Machine-learning estimates, not calculations

Compound; Theory; Remark; Work of separation [J/m²]
Al₃Sc (111)/TiN (001) (rock salt structure); ML-estimated r²SCAN+rVV10; this method has passed no lab check, and failed one on pairs that react; 1.7
NiSb (101̄0) (P6₃/mmc)/ScB₁₂ (110) (Fm3̄m) stack; ML-estimated r²SCAN+rVV10; -; 1.7
Os (0001)/Ti₂N (110) (anti-rutile structure); ML-estimated r²SCAN+rVV10; this method has passed no lab check, and failed one on pairs that react; 4.2
FeCo (110) (Pm3̄m)/NbP (101) (I4₁md) stack; ML-estimated r²SCAN+rVV10; -; 4
SrMg (100) (Pm3̄m)/RbN₃ (112) (I4/mcm) stack; ML-estimated r²SCAN+rVV10; this method failed a lab check: work of separation; 0.6
AlP (110) (F4̄3m)/K₂PtS₂ (001) (Immm) stack; ML-estimated r²SCAN+rVV10; -; 0.3
Fm-3m Pt(100) on Pa-3 MgSe2(110); ML-estimated r²SCAN+rVV10; this method failed a lab check: work of separation; 2.4
HfRu (110) (Pm3̄m)/Au (111) (Fm3̄m) stack; ML-estimated r²SCAN+rVV10; -; 3.4
AlB₂ (0001) (P6/mmm)/PtSi (100) (Pnma) stack; ML-estimated r²SCAN+rVV10; -; 2.7
W₂C (010) (Pbcn)/ErMg (111) (Pm3̄m) stack; ML-estimated r²SCAN+rVV10; -; 4.1
Cr₂AlC (101̄0) (P6₃/mmc)/CaSe (100) (Fm3̄m) stack; ML-estimated r²SCAN+rVV10; this method failed a lab check: work of separation; 0.5
Al₂O₃ (011̄2) (R3̄c)/BaMg₂P₂ (101̄1) (P3̄m1) stack; ML-estimated r²SCAN+rVV10; -; 0.8
Ga (001) (Cmce)/BeF₂ (101̄1) (P3₁21) stack; ML-estimated r²SCAN+rVV10; this method failed a lab check: work of separation; 0.5
Al (100) (Fm3̄m)/Pd (100) (Fm3̄m) stack; ML-estimated r²SCAN+rVV10; -; 5.6
TaNi₂ (110) (I4/mmm)/LaCd (110) (Pm3̄m) stack; ML-estimated r²SCAN+rVV10; -; 2.9
InGa₃N₄ (010) (Cm) [wurtzite (11-20)]/GeSe (001) (Pnma) stack; ML-estimated r²SCAN+rVV10; -; 0.6
Mo (110) (Im3̄m)/Ru (0001) (P6₃/mmc) stack; ML-estimated r²SCAN+rVV10; -; 5.5
Fe (110) (Im3̄m)/Na₂HgO₂ (001) (I4/mmm) stack; ML-estimated r²SCAN+rVV10; this method failed a lab check: work of separation; 0.5
Ir₄Si₅ (101̄) (P2₁/m)/Rh (111) (Fm3̄m) stack; ML-estimated r²SCAN+rVV10; -; 4.2
MoP (101̄1) (P6̄m2)/TlCl (110) (Pm3̄m) stack; ML-estimated r²SCAN+rVV10; this method failed a lab check: work of separation; 1
Pd₃B (110) (Pnma)/V (110) (Im3̄m) stack; ML-estimated r²SCAN+rVV10; -; 4.4
RuAl (100) (Pm3̄m)/PrScO₃ (001) (Pnma) stack; ML-estimated r²SCAN+rVV10; this method failed a lab check: work of separation; 2.3
Pbca ZnAs(100) on R-3m KLaO2(10-14); ML-estimated r²SCAN+rVV10; -; 0.6
NiSi (001) (Pnma)/Pd₇Se₂ (001) (P2₁/c) stack; ML-estimated r²SCAN+rVV10; -; 3.4